Approximate values from a learned model for real and hypothetical materials (not first-principles results):

ML-r2SCAN+rVV10 gives tetragonal Nb4O5(100) covered by enargite Cu3AsS4(110) (remark: this method failed a lab check) a work of separation per unit area of 2.7 J m-2.

ML-r2SCAN predicts that a single Al ↔ Co site swap in Al3Co20B6 [Fm-3m] (charge: 0) has a site-exchange energy for two neighboring atoms of 0.2 eV.

ML-r2SCAN+D3 predicts that Si0.1As0.05Te0.7Se0.15 glass (remark: a learned potential made the glass) has a formation energy E_f of 0.0 eV/atom.

ML-r2SCAN predicts that a Ta3La electrode on a-Al2O3 (remark: a learned potential made the glass; this method failed a lab check) has an effective metal work function of 3.4 eV.

ML-r2SCAN+rVV10 predicts that amorphous Si63Mg37 oxynitride with 37% N (remark: a learned potential made the glass) has a density of 2.8 g/cm³.

ML-r2SCAN+rVV10 predicts that LaSiOxNy glass (La:Si = 51:49, O:N = 61:39) (remark: a learned potential made the glass) has a modulus of elasticity of 95 GPa.

ML-r2SCAN gives Au24W4Cu2Ga2Mn [C2/m] a predicted energy band gap of 0.0 eV.

ML-r2SCAN+rVV10 predicts that Cr4GaTe3 [P2/c] has a bulk modulus B_0 of 48 GPa.